Machine-learning estimates

With ML-r2SCAN+U and HSE06, we obtain for KCuRh2O4 [P-3m1] a reflectivity below the band gap of 0.177. Calculations on Zr₂Si₂GeTeN₆ [C2/m, no. 12] with ML-r2SCAN and r2SCAN+rVV10 yield a reflectivity below the band gap of 0.191. Calculations on NaAuThTe3 [Cmcm] with ML-HSE yield a reflectivity below the band gap of 0.239. With ML-r2SCAN and r2SCAN+rVV10, we obtain for AgInSe2 [P-1] a reflectivity below the band gap of 0.245. Calculations on PbSb2S4 [R-3m] with ML-r2SCAN and r2SCAN+rVV10 yield a reflectivity below the band gap of 0.346. Calculations on Zr12Sn2RuTaO32 [I-42m] with ML-r2SCAN+U and HSE06 yield a reflectivity below the band gap of 0.143. With ML-r2SCAN+U and HSE06, we obtain for SrCoV₂O₈ [R3̄, no. 148] a reflectivity below the band gap of 0.141. Calculations on CoBr₂ (cobalt bromide) [P1̄, no. 2] with ML-HSE yield a reflectivity below the band gap of 0.106. Calculations on Cu₂CoO₄ (copper cobalt oxide) [P2₁/c, no. 14] with ML-HSE yield a reflectivity below the band gap of 0.258. Calculations on Ca3Te2Se [P-3m1] with ML-r2SCAN and r2SCAN+rVV10 yield a reflectivity below the band gap of 0.166. With ML-r²SCAN, we obtain for ordered AlSb₀.₅P₀.₅ [I4̄2d, no. 122] a reflectivity below the band gap of 0.249. With ML-HSE, we obtain for AlF₃ (aluminum fluoride) [C2/c, no. 15] a reflectivity below the band gap of 0.0250. Calculations on RbAl3Cr2O8(OH)6 [R-3m] with ML-r²SCAN yield a reflectivity below the band gap of 0.071. With ML-r²SCAN, we obtain for SrLa₂TiO₆ (strontium lanthanum titanium oxide) [R3̄, no. 148] a reflectivity below the band gap of 0.129. With ML-r2SCAN+U and HSE06, we obtain for Ca2RuFeS5 [Pnma] a reflectivity below the band gap of 0.238. Calculations on CsAg2FeV2O8 [P-3] with ML-HSE yield a reflectivity below the band gap of 0.121. Calculations on Na₂CuSb (sodium copper antimonide) [Cmcm, no. 63] with ML-r²SCAN yield a reflectivity below the band gap of 0.273. Calculations on Ba₂YTlO₅ (barium yttrium thallium oxide) [P2₁/c, no. 14] with ML-HSE yield a reflectivity below the band gap of 0.117. With ML-HSE, we obtain for Mg2ScRuO6 [C2/m] a reflectivity below the band gap of 0.147. With ML-r²SCAN, we obtain for FeKSi₃O₈ [P1̄, no. 2] a reflectivity below the band gap of 0.0556. Calculations on CoFeTi₄Ca₂O₁₃ [C2/m, no. 12] with ML-r2SCAN+U and HSE06 yield a reflectivity below the band gap of 0.128. Calculations on SnHgAg₂Se₂S₂ [I4₁md, no. 109] with ML-HSE yield a reflectivity below the band gap of 0.221. Calculations on KGaF₄ (potassium gallium fluoride) [Pnma, no. 62] with ML-r²SCAN yield a reflectivity below the band gap of 0.0317. Calculations on Sn₆CaBaGe₂O₁₄ [P1̄, no. 2] with ML-HSE yield a reflectivity below the band gap of 0.119. With ML-HSE, we obtain for Tl₂S (thallium sulfide) [P31m, no. 157] a reflectivity below the band gap of 0.294. With ML-HSE, we obtain for ZnSn4O8 [Cm] a reflectivity below the band gap of 0.125. With ML-r²SCAN, we obtain for DyAg₃S₃ (dysprosium silver sulfide) [R3̄, no. 148] a reflectivity below the band gap of 0.210. With ML-r²SCAN, we obtain for K₄NaNb₅O₁₅ (potassium sodium niobium oxide) [Pm, no. 6] a reflectivity below the band gap of 0.142. Calculations on Mg₅NiN₄ (magnesium nickel nitride) [Pmmn, no. 59] with ML-HSE yield a reflectivity below the band gap of 0.162. Calculations on RbLiGeF6 [Pbcm] with ML-HSE yield a reflectivity below the band gap of 0.0268. With ML-r²SCAN, we obtain for Be₃Cd₄Si₃O₁₂Se [P4̄3n, no. 218] a reflectivity below the band gap of 0.081. Calculations on Ba₇PtFe₆F₃₄ (barium platinum iron fluoride) [C2/m, no. 12] with ML-HSE yield a reflectivity below the band gap of 0.0487.